The numbers that follow are not calculations or measurements: all are machine-learned estimates of what the specified method would give. Some random noise has been added.

Here the relaxed work of separation (impurity left on the energetically preferred surface) for Ru (0001) bonded to Ga-terminated Ti2GaC (0001) (211 MAX structure) with 1/4 ML of Zr in between (remark: this method has passed no lab check, and failed one on pairs that react) is given by ML-estimated r²SCAN+rVV10 as 3.8 J m⁻².
ML-estimated r2SCAN meta-GGA relaxed adhesion energy (work per area to split the interface, minimized over which surface keeps the impurity) for the W (110)-on-PtCoO2 (11-20) (delafossite structure) interface carrying 6.9 atoms/nm² of B (remark: not checked against measurements): 3.5 J m⁻².
Using ML-estimated HSE06 hybrid DFT, we find that the binding energy (positive if they attract) (between neutral defects) for a B_i-Cr_i pair in zinc-blende Si0.5Ge0.5 (an ordered alloy) is 2.0 eV.
For the interface between Mo (110) and ZrO2 (001) (tetragonal zirconia structure) containing Mg at a coverage of 3/4 ML (remark: this method failed a lab check: a work of adhesion's change between two substrates), the relaxed adhesion energy (work per area to split the interface, minimized over which surface keeps the impurity) at the ML-estimated r²SCAN+rVV10 level of theory is 1.7 J m⁻².
If you need the binding energy (positive if they attract) (between neutral defects) for a nearest-neighbor N_i–C_i pair in zinc-blende ZnS, ML-estimated HSE06 hybrid DFT gives about 3.9 eV.
The entry for Be substituting for Ge at the interface that Ge (110) forms with C49-TiSi2 (remark: an idealized interface) records the ML-estimated r2SCAN meta-GGA dopant segregation energy (best interface site relative to the semiconductor interior, negative if the interface is preferred) as about -0.9 eV.
The value we adopt for the ML-estimated HSE06 hybrid DFT pair binding energy (> 0 is attractive) for neutral pair from neutral constituents of interstitial Ru paired with a Se dopant on an O site (Ruᵢ–Se_O) in cubic Sc₂O₃ (Ia3̄, cubic) is about 0.15 eV.
